Estimates for ideal, clean interfaces

crystal & method & remark & work of separation W_sep [J/m²] \\
\hline
Immm RbO(011) on Pnnm FeAs2(010) & ML-estimated r2SCAN+rVV10 & - & 0.37 \\
Zn(0001)/Ba2ZnBi2(010) interface & ML-estimated r2SCAN+rVV10 & this method failed a lab check: work of separation & 0.9 \\